Task: estimate the ML-r²SCAN result for Sr<sub>4</sub>DyZn<sub>3</sub>Ga (P-6m2).
Answer: intrinsic resistivity at 300 K 79 uOhm cm

Q: What does ML-r²SCAN give for Ca2PtAgC (P4/mmm)?
A: The E<sub>f</sub> is -0.41 eV atom⁻¹.

Task: estimate the ML-r²SCAN+rVV10 result for Li2MnP2S6 (P21/c) (at 300 K).
Answer: κ<sub>lat</sub> without phonon-isotope scattering 1.64 W/m·K

Q: What does ML-r²SCAN with HSE06's shift give for amorphous Lu67La33 oxynitride with 24% N (remark: a learned potential made the glass; this method failed a lab check)?
A: The predicted Tauc gap is 3.28 eV.

Q: What does ML-r²SCAN with HSE06 band edges give for an As dopant on a Te site in Zn<sub>3</sub>TeS<sub>2</sub> (Cc) (remark: further charges may be stable)?
A: The transition level ε(0/-1) measured from the VBM is 0.41 eV.

Q: What does ML-r²SCAN give for ordered UAg<sub>3</sub>Sn<sub>1.2</sub>Ge<sub>0.8</sub>S<sub>6</sub> (C2/m)?
A: The effective mass (holes) is 3.4 m_0.

Task: estimate the ML-r²SCAN with HSE06 band edges result for Br on O's site in Fr10ZnSnGe4O15 (C2221) (remark: further charges may be stable).
Answer: transition level ε(+1/0) measured from the VBM 2.21 eV

Task: estimate the ML-r²SCAN result for Cs<sub>4</sub>Ba<sub>5</sub>Cu<sub>6</sub>Ge<sub>5</sub>Se<sub>12</sub>S<sub>8</sub> (P4/mmm).
Answer: effective mass of electrons 0.53 m_0